At the ML-r2SCAN+rVV10 level, a (0 0 1)-oriented surface of orthorhombic Sc2NiSb [Pnma] shows a half the trace of the surface stress tensor (tensile positive) of 0.5 N/m.

According to ML-r2SCAN+rVV10, the (001) surface of C30H28Cd2N6O10 [P-1] has a half the trace of the surface stress tensor (tensile positive) of 0.1 N/m.

At the ML-r2SCAN level, a (1 1 0)-oriented surface of cubic K2NaNbO4 [I-43m] shows a half the trace of the surface stress tensor (tensile positive) of 0.0 N/m.

At the ML-r2SCAN level, the (001) surface of Na2Mg2O3 [P21/c] shows a half the trace of the surface stress tensor (tensile positive) of 0.0 N/m.

According to ML-r2SCAN, a (11-20)-oriented surface of trigonal ScNb6Ge3Pt3 [P3m1] has a half the trace of the surface stress tensor (tensile positive) of 2.0 N/m.

According to ML-r2SCAN, a (1 0 3)-oriented surface of K2NiF4-type La2NiO4 has a half the trace of the surface stress tensor (tensile positive) of 0.1 N/m.

At the ML-r2SCAN+rVV10 level, a (0 1 0)-oriented surface of monoclinic Bi3ScSn2Se8 [C2/m] shows a half the trace of the surface stress tensor (tensile positive) of 0.2 N/m.

According to ML-r2SCAN, a (1 1 0)-oriented surface of tetragonal RbNdNb2S7 [P4/mmm] has a half the trace of the surface stress tensor (tensile positive) of 0.2 N/m.

At the ML-r2SCAN level, a (2 0 1)-oriented surface of orthorhombic Ca5Cu16Rh2Au2 [Cmme] shows a half the trace of the surface stress tensor (tensile positive) of 1.0 N/m.

According to ML-r2SCAN, a (1 1 1)-oriented surface of cubic MgAl [Pm-3m] has a half the trace of the surface stress tensor (tensile positive) of 1.3 N/m.

At the ML-r2SCAN level, a (01-18)-oriented surface of rhombohedral Sr2PdSi [R3m] shows a half the trace of the surface stress tensor (tensile positive) of 0.1 N/m.

At the ML-r2SCAN level, a (0 0 1)-oriented surface of tetragonal ordered Sr0.5Ca0.5F2 [I41/a] shows a half the trace of the surface stress tensor (tensile positive) of 0.8 N/m.

According to ML-r2SCAN, a (1 0 1)-oriented surface of orthorhombic MnSe2 [Pnnm] has a half the trace of the surface stress tensor (tensile positive) of 0.9 N/m.

According to ML-r2SCAN, the (010) surface of RbY(SeO3)Cl2 [P-1] has a half the trace of the surface stress tensor (tensile positive) of 0.2 N/m.

According to ML-r2SCAN, a (10-10)-oriented surface of hexagonal Na4Ba [P63/mmc] has a half the trace of the surface stress tensor (tensile positive) of 0.1 N/m.

According to ML-r2SCAN, a (1 0 0)-oriented surface of orthorhombic BaCo2S2 [Pnma] has a half the trace of the surface stress tensor (tensile positive) of 0.1 N/m.

According to ML-r2SCAN, a (1 1 0)-oriented surface of cubic PaGa [Pm-3m] has a half the trace of the surface stress tensor (tensile positive) of 2.1 N/m.

According to ML-r2SCAN, a (0 0 1)-oriented surface of monoclinic SrGe(AsO4)2 [C2/m] has a half the trace of the surface stress tensor (tensile positive) of -0.5 N/m.

According to ML-r2SCAN+U, a (1 0 0)-oriented surface of schafarzikite-type MnSb2O4 has a half the trace of the surface stress tensor (tensile positive) of 0.1 N/m.

According to ML-r2SCAN, a (0 0 1)-oriented surface of monoclinic Ba2RaGa4Au2 [C2/m] has a half the trace of the surface stress tensor (tensile positive) of 0.4 N/m.

According to ML-r2SCAN, a (0 0 1)-oriented surface of orthorhombic TbOsGa [Pnma] has a half the trace of the surface stress tensor (tensile positive) of 2.0 N/m.

At the ML-r2SCAN level, a (1 1 3)-oriented surface of monoclinic W3Au8 [C2/m] shows a half the trace of the surface stress tensor (tensile positive) of 3.0 N/m.

At the ML-r2SCAN+U level, the (01-1) surface of Fe2B2O5 [P-1] shows a half the trace of the surface stress tensor (tensile positive) of 0.8 N/m.

At the ML-r2SCAN level, a (1 1 1)-oriented surface of tetragonal ThHfN2Te [I-4m2] shows a half the trace of the surface stress tensor (tensile positive) of 1.0 N/m.